A fitted model's guesses for materials that may not exist (not calculations):

ML-r2SCAN+rVV10 predicts that amorphous Ag₂₆B₂₀Se₅₄ (remark: a learned potential made the glass) has a Young's modulus of 32 GPa.

ML-r2SCAN+rVV10 predicts that amorphous In₁₂Ge₂₅Se₆₃ (remark: a learned potential made the glass) has a Young's modulus of 22 GPa.